A fitted model's guesses for known or invented materials (not calculations)

We ran ML-r2SCAN on PdCu<sub>3</sub>La<sub>2</sub>Sr [Cmcm] and found that its Drude plasma frequency is 3.0 eV.

When Ba3PdZn3 [C2/m] is calculated with ML-r2SCAN, the Drude plasma frequency is 2.4 eV.

We ran ML-r2SCAN on Sr<sub>14</sub>Sc<sub>7</sub>As<sub>21</sub>Pd<sub>33</sub>Pt<sub>3</sub> [P3m1] and found that its Drude plasma frequency is 2.6 eV.

We ran ML-r²SCAN, from the Fermi surface on Ir<sub>4</sub>Fe<sub>3</sub>Mo [R-3m] and found that its mean plasma frequency is 3.6 eV.